| compound | space group | method | estimated band gap [eV] |
|---|---|---|---|
| AlNaK₂P₂ | P1̄ | ML-HSE06 | 2.10 |